Crystal & Functional & Unrelaxed work of separation [J/m²] \\
\hline
1L-MoS$_{2}$ in contact with Pd (111) & ML-r2SCAN+rVV10 & 1.46 \\
1L-MoTe$_{2}$ in contact with Al (111) & ML-r2SCAN+rVV10 & 0.43 \\
monolayer α-In2Se3 (octahedral In down) on Pd(100) & ML-r2SCAN+rVV10 & 2.12 \\
1L-antimonene in contact with TaN (110) & ML-r2SCAN+rVV10 & 2.48 \\
1L-MoSe$_{2}$ in contact with ZrSiS & ML-r2SCAN+rVV10 & 0.30 \\
1L-ZrSe$_{3}$ in contact with Ru (11$\bar{2}$0) & ML-r2SCAN+rVV10 & 3.93 \\
1L-WS$_{2}$ in contact with Ca$_{2}$N & ML-r2SCAN+rVV10 & 1.41 \\
1L-Sb$_{2}$Te$_{3}$ in contact with Y (0001) & ML-r2SCAN+rVV10 & 3.94 \\
1L-SnS$_{2}$ in contact with PtTe & ML-r2SCAN+rVV10 & 0.26 \\
monolayer ZrS3 on IrTe2 & ML-r2SCAN+rVV10 & 0.28 \\
monolayer Bi2Te3 on CoSi2(111) & ML-r2SCAN+rVV10 & 0.63 \\
monolayer MoSe2 on Ag(110) & ML-r2SCAN+rVV10 & 0.77 \\